A fitted model's guesses for known or invented materials:

We ran ML-r2SCAN on Ga2O3-SnO2-In2O3 glass (molar ratio 39.4:42.5:18.1) (remark: a learned potential made the glass) and found that its static dielectric constant is 13.6.